At the ML-r²SCAN with hybrid band edges level, the a-Mg0.5Si0.5O0.91N0.39/GaN insulator-semiconductor interface (remark: a learned potential made the glass; this method failed a lab check) shows a conduction band offset (barrier for electrons) of 2.33 eV.
At the ML-DFT-r2SCAN level, Ti2CaZn6 (P-3m1) shows a Drude plasma frequency of 3.20 eV.
According to ML-r²SCAN with hybrid band edges, amorphous Ti0.6Ba0.4O1.6 on GaN (remark: a learned potential made the glass; this method failed a lab check) has a conduction band offset (barrier for electrons) of 1.62 eV.
At the ML-DFT-r2SCAN level, HfZrOs2Ir2Al2 (P-4m2) shows a high-frequency relative permittivity of 24.8.
According to ML-r²SCAN with HSE06's shift, amorphous Y0.93Ta0.07O1.57 (remark: a learned potential made the glass; this method failed a lab check) has a predicted Tauc band gap of 5.12 eV.
At the ML model of a dielectric-dependent hybrid with spin–orbit coupling level, NaSbO3/BaTiO3 on SrTiO3(001) (remark: this method failed a lab check) shows a conduction-band offset (BaTiO3 minus NaSbO3) of 1.04 eV.
At the ML-r²SCAN+rVV10 level, monolayer PbI2 on Pt3Sn(111) shows a work of separation without relaxation of 0.34 J m-2.
At the ML-DFT-r2SCAN level, In2WO6 (Fmmm) shows a r2SCAN high-frequency relative permittivity of 4.92.